Surrogate-model predictions for real and hypothetical materials (not calculations).

BeHgMo2S7 (space group Pnma) (temperature: 300) was studied in ML-r²SCAN+rVV10, where its lattice contribution to the thermal conductivity at room temperature (directional average, single isotope per element, r2SCAN + BTE) equals 2.9 W/m·K.
Within ML-DFT-r2SCAN, Ni$_2$CdO$_3$ (space group No. 36) (temperature: 300) is found to have a lattice contribution to the thermal conductivity at room temperature (directional average, single isotope per element, r2SCAN + BTE) of 9 W/m·K.
lithium hydrogen fluoride (LiHF$_2$) (space group No. 166) (at 300 K) was studied in ML-DFT-r2SCAN, where its lattice thermal conductivity without isotope scattering equals 5 W/m·K.
Within ML-DFT-r2SCAN, distrontium silicate (Sr$_2$SiO$_4$) (space group No. 14) is found to have a lattice contribution to the thermal conductivity at room temperature (directional average, single isotope per element, r2SCAN + BTE) of 1.9 W/m·K.
tricalcium dinitride (Ca$_3$N$_2$) (space group No. 194) (temperature: 300) was studied in ML-DFT-r2SCAN, where its lattice contribution to the thermal conductivity at room temperature (directional average, single isotope per element, r2SCAN + BTE) equals 5 W/m·K.
ZnSiSb2 (space group I-42d) (at 300 K) was studied in ML-r²SCAN+rVV10, where its lattice thermal conductivity without isotope scattering equals 23 W/m·K.
LuCdPO (space group No. 166) was studied in ML-DFT-r2SCAN, where its lattice contribution to the thermal conductivity at room temperature (directional average, single isotope per element, r2SCAN + BTE) equals 3 W/m·K.
Within ML-DFT-r2SCAN, Be$_8$Si$_3$C$_9$O$_{32}$ (space group No. 1) (at 300 K) is found to have a lattice thermal conductivity without isotope scattering of 9 W/m·K.
Within ML-DFT-r2SCAN, GeSi$_3$C$_4$ (space group No. 31) (temperature: 300) is found to have a lattice contribution to the thermal conductivity at room temperature (directional average, single isotope per element, r2SCAN + BTE) of 222 W/m·K.
Within ML-r²SCAN+rVV10, Ga$_2$CS (space group No. 122) is found to have a lattice contribution to the thermal conductivity at room temperature (directional average, single isotope per element, r2SCAN + BTE) of 31 W/m·K.
Zn$_2$Al$_2$Se$_5$ (space group No. 164) (at 300 K) was studied in ML-r²SCAN+rVV10, where its lattice thermal conductivity without isotope scattering equals 4 W/m·K.
Within ML-DFT-r2SCAN, SrCuP$_2$O$_7$ (space group No. 14) (at 300 K) is found to have a lattice thermal conductivity without isotope scattering of 2.7 W/m·K.
GeBi4MoS4O11 (space group Pmm2) (at 300 K) was studied in ML-DFT-r2SCAN, where its lattice thermal conductivity without isotope scattering equals 1.3 W/m·K.
TlBSe3 (space group P21/c) (at 300 K) was studied in ML-DFT-r2SCAN, where its lattice thermal conductivity without isotope scattering equals 0.4 W/m·K.
Within ML-r²SCAN+rVV10, BaSrZn$_3$Se$_5$ (space group No. 1) (at 300 K) is found to have a lattice thermal conductivity without isotope scattering of 0.9 W/m·K.
Within ML-r²SCAN+U, Mn$_3$Fe$_7$O$_{13}$F (space group No. 161) (at 300 K) is found to have a lattice thermal conductivity without isotope scattering of 7 W/m·K.
antimony sulfochloride (SbSCl) (space group No. 62) (at 300 K) was studied in ML-r²SCAN+rVV10, where its lattice thermal conductivity without isotope scattering equals 1.5 W/m·K.
Within ML-r²SCAN+rVV10, (CH$_4$)$_8$(CS$_2$) (space group No. 5) is found to have a lattice contribution to the thermal conductivity at room temperature (directional average, single isotope per element, r2SCAN + BTE) of 1.2 W/m·K.
Within ML-DFT-r2SCAN, BaSnTeO$_6$ (space group No. 149) (at 300 K) is found to have a lattice thermal conductivity without isotope scattering of 7 W/m·K.
zinc pyroarsenate (Zn$_2$As$_2$O$_7$) (space group No. 15) (at 300 K) was studied in ML-DFT-r2SCAN, where its lattice thermal conductivity without isotope scattering equals 2.4 W/m·K.
Within ML-r²SCAN+U, BaRuSbO6 (space group P312) (at 300 K) is found to have a lattice thermal conductivity without isotope scattering of 6 W/m·K.
Mn$_3$ZnIn$_2$O$_8$ (space group No. 2) (at 300 K) was studied in ML-DFT-r2SCAN, where its lattice thermal conductivity without isotope scattering equals 8 W/m·K.
RaNi$_2$O$_4$ (space group No. 69) (temperature: 300) was studied in ML-DFT-r2SCAN, where its lattice contribution to the thermal conductivity at room temperature (directional average, single isotope per element, r2SCAN + BTE) equals 10 W/m·K.
Within ML-DFT-r2SCAN, Ba$_6$MgZr(BO$_3$)$_6$ (space group No. 148) is found to have a lattice contribution to the thermal conductivity at room temperature (directional average, single isotope per element, r2SCAN + BTE) of 1.9 W/m·K.
Al$_5$BiP$_4$ (space group No. 82) (temperature: 300) was studied in ML-r²SCAN+rVV10, where its lattice contribution to the thermal conductivity at room temperature (directional average, single isotope per element, r2SCAN + BTE) equals 25 W/m·K.
Within ML-DFT-r2SCAN, YInTe3 (space group Pm) is found to have a lattice contribution to the thermal conductivity at room temperature (directional average, single isotope per element, r2SCAN + BTE) of 1.7 W/m·K.
Within ML-DFT-r2SCAN, BaY2SiAu2S7 (space group P422) (at 300 K) is found to have a lattice thermal conductivity without isotope scattering of 0.8 W/m·K.
Cr2Cd2Bi8Te14S3 (space group P-3m1) was studied in ML-r²SCAN+rVV10, where its lattice contribution to the thermal conductivity at room temperature (directional average, single isotope per element, r2SCAN + BTE) equals 1.0 W/m·K.
Within ML-r²SCAN+rVV10, Si$_2$S$_3$ (space group No. 5) (temperature: 300) is found to have a lattice contribution to the thermal conductivity at room temperature (directional average, single isotope per element, r2SCAN + BTE) of 6 W/m·K.
Sn$_5$TeS$_4$ (space group No. 62) was studied in ML-r²SCAN+rVV10, where its lattice contribution to the thermal conductivity at room temperature (directional average, single isotope per element, r2SCAN + BTE) equals 1.2 W/m·K.
CrO3 (space group P6) (temperature: 300) was studied in ML-DFT-r2SCAN, where its lattice contribution to the thermal conductivity at room temperature (directional average, single isotope per element, r2SCAN + BTE) equals 2.5 W/m·K.
RbCdScSe$_3$ (space group No. 11) (temperature: 300) was studied in ML-DFT-r2SCAN, where its lattice contribution to the thermal conductivity at room temperature (directional average, single isotope per element, r2SCAN + BTE) equals 1.0 W/m·K.